Estimated by a model fitted to DFT

| formula | method | remark | work of separation [J/m²] |
|---|---|---|---|
| P63/mmc Pm(0001)/I4/mcm Cr5B3(001) stack | estimated r²SCAN+rVV10 | - | 3.72 |
| Im-3m Li(100)/Pca21 CoAsS(100) stack | estimated r²SCAN+rVV10 | this method failed a lab check: work of separation | 1.92 |
| Cmme Pb2OClF(010)/I4/mcm SrS2(112) stack | estimated r²SCAN+rVV10 | - | 0.61 |
| Cmcm ZrSi2(001)/P21/m HfS3(001) stack | estimated r²SCAN+rVV10 | this method failed a lab check: work of separation | 0.76 |
| Imm2 Cu2GeTe3(121)/P-31m PbSb2O6(11-20) stack | estimated r²SCAN+rVV10 | this method failed a lab check: work of separation | 0.96 |
| Fm-3m ScS(100)/P-3m1 Ge2Sb2Te5(0001) stack | estimated r²SCAN+rVV10 | this method failed a lab check: work of separation | 0.72 |
| P63/mmc Zr2InN(10-10)/R-3m PdCoO2(01-12) stack | estimated r²SCAN+rVV10 | - | 2.25 |
| Pmn21 Ag3PS4(100)/Pna21 ZnGeN2(100) stack | estimated r²SCAN+rVV10 | - | 0.77 |
| R32 Ni3Se2(10-11)/Pm-3m ScAl3(100) stack | estimated r²SCAN+rVV10 | - | 2.27 |
| Pm-3m YB6(110)/Ima2 Ba2In2O5(100) stack | estimated r²SCAN+rVV10 | this method failed a lab check: work of separation | 2.3 |
| R-3m Y2C(10-14) on P6/mmm YSi2(10-10) | estimated r²SCAN+rVV10 | - | 2.4 |
| P-6m2 GaSe(0001) on Pn-3m Ag2O(110) | estimated r²SCAN+rVV10 | - | 0.63 |
| P6422 TaSi2(10-10)/P-1 Te3SeO8(001) stack | estimated r²SCAN+rVV10 | this method failed a lab check: work of separation | 2.59 |
| Pmmn Ag3Sn(100)/Pm-3m ZrRh3(110) stack | estimated r²SCAN+rVV10 | - | 3.13 |
| Pm-3n Mo3Si(100)/Im-3m Fe(110) stack | estimated r²SCAN+rVV10 | - | 4.45 |
| Pnma LaYO3(100) on Ibam SiSe2(110) | estimated r²SCAN+rVV10 | - | 0.32 |
| Fm-3m AcH2(111)/P63/mmc LiO(10-10) stack | estimated r²SCAN+rVV10 | this method failed a lab check: work of separation | 1.29 |
| HfSi2(111) (C49 structure)–Ta(110) interface | estimated r²SCAN+rVV10 | this method has passed no lab check, and failed one on pairs that react | 4.17 |
| Fm-3m LaBi(100) on I-42m Ag2BaGeS4(001) | estimated r²SCAN+rVV10 | this method failed a lab check: work of separation | 0.98 |
| Pnnm Ti2Se(110)/Fm-3m Ac(111) stack | estimated r²SCAN+rVV10 | - | 2.15 |
| P-6m2 MoP(10-10)/Pm-3m ZrRu(110) stack | estimated r²SCAN+rVV10 | - | 4.17 |
| Pnnm In4Te3(010)/P21/m ZrS3(001) stack | estimated r²SCAN+rVV10 | - | 0.21 |
| BaO-ended BaTiO3(001) (cubic perovskite structure)–Pb(001) interface | estimated r²SCAN+rVV10 | this method failed a lab check: a work of adhesion's change between two substrates | 0.4 |
| Fm-3m Ba2MgWO6(110)/P-4m2 Si3Ge(112) [diamond structure (110)] stack | estimated r²SCAN+rVV10 | - | 1.66 |